# Output of a DFT surrogate (not first-principles results)

According to ML-r2SCAN, Mn5Ti3O in I4/mcm, no. 140 has a magnetisation of 0.401 T.
At the ML-r²SCAN+U level, Y2VO5 in C2/c, no. 15 shows an estimated band gap with spin-orbit coupling of 1.26 eV.